Estimated by a model fitted to DFT

formula  method  remark  work of separation [J/m²]
Im-3m Na(110) on a Fm-3m ScB12(100) substrate  ML-estimated r²SCAN+rVV10  -  1.52
Fm-3m Au(100) on a C2/m Sr2Ru3O10(10-1) substrate  ML-estimated r²SCAN+rVV10  -  1.06
P6_3/mmc Zr(0001) on an I-4 ZnIn2Se4(001) substrate  ML-estimated r²SCAN+rVV10  this method failed a lab check: work of separation  2.95
Sr(001) on PtSi(111) (MnP structure)  ML-estimated r²SCAN+rVV10  this method has passed no lab check, and failed one on pairs that react  2.19
film of Pt3Sn(111) on Zr-terminated aluminium diboride-type ZrB2(0001)  ML-estimated r²SCAN+rVV10  this method has passed no lab check, and failed one on pairs that react  4.86
Pm-3m LuPd(111) on a Fm-3m ThGe(100) substrate  ML-estimated r²SCAN+rVV10  -  2.16
Fm-3m Ag(100) on Fm-3m Cs2TeCl6(100)  ML-estimated r²SCAN+rVV10  this method failed a lab check: work of separation  0.27
Fm-3m HoN(100) on a P-42_1m BaTe3(001) substrate  ML-estimated r²SCAN+rVV10  -  0.5
Pm-3m SrZrO3(100) on Fm-3m LiF(100)  ML-estimated r²SCAN+rVV10  -  1.06
Pnma CuSbS2(001) on a R-3m Ge4As2Te7(0001) substrate  ML-estimated r²SCAN+rVV10  -  0.36
film of La(001) on TiSi-terminated Mn5Si3-type Ti5Si3(10−11)  ML-estimated r²SCAN+rVV10  this method has passed no lab check, and failed one on pairs that react  2.62
Fd-3m ScNi2(110) on a Pm-3m ThTe(100) substrate  ML-estimated r²SCAN+rVV10  -  3.89